Surrogate-model predictions

{"compound": "BeO(10-10) with a MgMoO4(110) overlayer", "method": "ML-predicted r2SCAN+rVV10", "work of separation [J/m²]": 0.72}
{"compound": "Ca(001) on Si-ended W5Si3(110) (W5Si3 structure)", "method": "ML-predicted r2SCAN+rVV10", "remark": "this method has passed no lab check, and failed one on pairs that react", "work of separation [J/m²]": 2.2}
{"compound": "P63/mmc Tc(10-11) on Fm-3m Co(100)", "method": "ML-predicted r2SCAN+rVV10", "work of separation [J/m²]": 5.19}
{"compound": "ScB12(100) with an Al(100) overlayer", "method": "ML-predicted r2SCAN+rVV10", "work of separation [J/m²]": 2.7}
{"compound": "SrS(100) with a TmNiSb(100) overlayer", "method": "ML-predicted r2SCAN+rVV10", "work of separation [J/m²]": 1.49}
{"compound": "P21/c TaON(100) on R-3 ZnPdF6(01-12)", "method": "ML-predicted r2SCAN+rVV10", "work of separation [J/m²]": 1.36}
{"compound": "interface between Bi(0001) and rutile-type MgF2(110)", "method": "ML-predicted r2SCAN+rVV10", "remark": "this method failed a lab check: a work of adhesion's change between two substrates", "work of separation [J/m²]": 0.25}
{"compound": "Pm-3m CoAl(110) on P42/nmc Zn3P2(100)", "method": "ML-predicted r2SCAN+rVV10", "remark": "this method failed a lab check: work of separation", "work of separation [J/m²]": 2.42}
{"compound": "Nb5B6(010) with a Pd2Si(10-10) overlayer", "method": "ML-predicted r2SCAN+rVV10", "work of separation [J/m²]": 4.08}
{"compound": "Sb2TeSe2(0001) with a LiTl(110) overlayer", "method": "ML-predicted r2SCAN+rVV10", "remark": "this method failed a lab check: work of separation", "work of separation [J/m²]": 0.57}
{"compound": "Fm-3m ThSe(100) on P212121 KAs(001)", "method": "ML-predicted r2SCAN+rVV10", "remark": "this method failed a lab check: work of separation", "work of separation [J/m²]": 0.26}
{"compound": "BiPO4(10-10) with a TaNi3(010) overlayer", "method": "ML-predicted r2SCAN+rVV10", "remark": "this method failed a lab check: work of separation", "work of separation [J/m²]": 1.92}
{"compound": "P-6m2 NbN(10-11) on P63/mmc MgMoN2(0001)", "method": "ML-predicted r2SCAN+rVV10", "remark": "this method failed a lab check: work of separation", "work of separation [J/m²]": 1.64}
{"compound": "YNiBi(110) with an IrSb3(110) overlayer", "method": "ML-predicted r2SCAN+rVV10", "work of separation [J/m²]": 2.01}
{"compound": "Ni3Sn4(100) with a SrNbO3(010) overlayer", "method": "ML-predicted r2SCAN+rVV10", "work of separation [J/m²]": 2.1}
{"compound": "BiI3(01-12) with a PtS(101) overlayer", "method": "ML-predicted r2SCAN+rVV10", "work of separation [J/m²]": 0.63}
{"compound": "Ir3Si(101) with a LaZn(111) overlayer", "method": "ML-predicted r2SCAN+rVV10", "work of separation [J/m²]": 3.67}
{"compound": "Pm-3m NdCd(110) on P63/mmc Na3Sb(10-10)", "method": "ML-predicted r2SCAN+rVV10", "remark": "this method failed a lab check: work of separation", "work of separation [J/m²]": 0.74}
{"compound": "Ag(001) on OsB2(210) (ruthenium diboride structure)", "method": "ML-predicted r2SCAN+rVV10", "remark": "this method has passed no lab check, and failed one on pairs that react", "work of separation [J/m²]": 2.19}
{"compound": "AlP(100) with a BaO2(001) overlayer", "method": "ML-predicted r2SCAN+rVV10", "work of separation [J/m²]": 1.3}
{"compound": "ZrPtGe(100) with a Dy(10-10) overlayer", "method": "ML-predicted r2SCAN+rVV10", "work of separation [J/m²]": 3.38}
{"compound": "YbHg(100) with a Ba2Nb5O9(001) overlayer", "method": "ML-predicted r2SCAN+rVV10", "work of separation [J/m²]": 1.95}
{"compound": "interface between Pb(111) and monoclinic tungsten trioxide-type WO3(001)", "method": "ML-predicted r2SCAN+rVV10", "remark": "this method failed a lab check: a work of adhesion's change between two substrates", "work of separation [J/m²]": 0.56}
{"compound": "PtSb(10-11) with an Ir(110) overlayer", "method": "ML-predicted r2SCAN+rVV10", "work of separation [J/m²]": 3.63}